ML estimates for possibly hypothetical materials.

At the ML-DFT (r2SCAN) level, La2PtAu2 [C2/m] shows a volume of 26 Å³ per atom.
At the ML-DFT (r2SCAN) level, CoSbS (cobalt antimony sulfide) [P2_1/c] shows a gap slope with pressure of 0 meV/GPa.
At the ML-r²SCAN+rVV10 shifted to the HSE06 gap level, NaY2PaS6 [R3] shows a birefringence at long wavelengths of 0.019.
According to ML-DFT (r2SCAN), LaAg4Al6 [P-6m2] has a reflectance (550 nm) of 64 %.
At the ML-r²SCAN+rVV10 and r²SCAN level, Sc4BiH7C2O10 [C2/m] shows a highest polar longitudinal frequency of 3758 cm-1.
According to ML-r²SCAN with HSE06 band edges, nitrogen incorporated on the oxygen sublattice in Zn2MoO4(TeO3) [P2_1] (growth conditions giving the lowest defect formation energy) (remark: further charges may be stable) has a formation energy with Fermi level at valence band top (charge +1) of 2.7 eV.
At the ML-DFT (r2SCAN) level, Cs2LiRh3F12 [R-3m] shows a distance to the next valence band of 0.01 eV.
According to ML-DFT (r2SCAN), SrTl2SnTe3O14 [R-3m] has an electron mass (along c) of 0.5 m_e.
According to ML-r²SCAN shifted to the HSE06 gap, MgSnO3 [R-3] has a refractive index at 589 nm (along c) of 1.9.
According to ML-DFT (r2SCAN), Ti2NbZn2 [P-1] has a highest plasma frequency of 3.1 eV.
According to ML-DFT (r2SCAN), Zr9Co7Sn14 [Fm-3m] has a longitudinal sound speed of 4.9 km/s.
At the ML-DFT (r2SCAN) level, Sc5GeTe4 [I4/m] shows a states at Fermi level with spin-orbit coupling of 0.58 per eV per atom.
According to ML-r²SCAN+rVV10, Cs3TaS4 [Pnma] has a highest phonon frequency of 446 cm-1.
According to ML-r²SCAN+U, Hf3Fe6Mo2WO18 [P-3c1] has a minimum lattice thermal conductivity of 1.3 W/(m K).
At the ML-r²SCAN+U level, Mn2Hf3N5 [P4/mmm] shows a size of the spin polarisation at Fermi level of 0 %.
At the ML-DFT (r2SCAN) level, ZrRuB [Pnma] shows a unscreened plasma energy of free electrons of 3.2 eV.